Predictions of a model fitted to DFT for possibly hypothetical materials (not simulated directly).

We ran ML-r²SCAN on the Ir_Sn + Sn_Ir antisite pair in Ir3Sn7 (Im-3m) (charge: 0) and found that its energy cost of swapping two nearby atoms is 3.49 eV.

We ran ML-r²SCAN on LiRa3Ti5Ta3O21 (Cmc2_1) and found that its effective mass of electrons is 1.49 m_0.

When Ac2Au2Pb (P4/mbm) is calculated with ML-r²SCAN, the formation enthalpy is -0.87 eV per atom.

When the GaN(0001)–Ag interface is calculated with ML-r²SCAN, the interfacial energy is 1.65 J/m².

We ran ML-HSE on a Ca2AgO3(001) slab (P-1) (from the bulk band edges) and found that its E_vac − E_VBM is 4.47 eV.

We ran ML-r2SCAN+rVV10 with HSE06 band edges on hexagonal YSi2(11-20) deposited on NaO(10-10) (remark: this method failed a lab check) and found that its n-type Schottky barrier height is 1.16 eV.

We ran ML-r2SCAN+rVV10 on Sn3TeSe2 (P2_1/c) and found that its K_0 is 28.2 GPa.

We ran an ML model of a dielectric-dependent hybrid with spin–orbit coupling on the LaYO3–LaInO3 heterointerface (substrate: KTaO3(001)) (remark: this method failed a lab check) and found that its band offset CBM(LaInO3) − CBM(LaYO3) is -1.78 eV.

When a MnSc2O4(110) slab (P4_2/mbc) (from the bulk band edges) is calculated with ML-r2SCAN+U, the E_vac − E_VBM is 4.63 eV.

When amorphous B74Si21O5 at 2.184 g/cm³ is calculated with ML-r2SCAN+rVV10 (remark: a learned potential made the glass), the energy of formation is 0.12 eV per atom.

When melt-quenched amorphous Te0.57S0.3Ga0.13 is calculated with an ML model of a learned potential, the density ρ is 4.89 g/cc.

We ran ML-r2SCAN+rVV10 on a Co(0001) contact to 1L ZrS3 and found that its rigid work of separation is 2.44 J/m².